Estimated by a model fitted to DFT

surrogate r2SCAN+rVV10 gives cubic MnO(100) with an orthorhombic Na2PtO2(010) overlayer a W_sep of 1.4 J/m^2. surrogate r2SCAN+rVV10 gives Fm-3m TbAs(100) on Fm-3m SrO(100) (remark: this method failed a lab check: work of separation) a W_sep of 0.6 J/m^2. surrogate r2SCAN+rVV10 predicts that CrB-type TaB(001) with a hexagonal Pd2Ge(10-10) overlayer has a W_sep of 3.9 J/m^2. surrogate r2SCAN+rVV10 gives a Ba(110)/rutile-structured ZnF2(110) stack (remark: this method failed a lab check: a work of adhesion's change between two substrates) a W_sep of 2.3 J/m^2.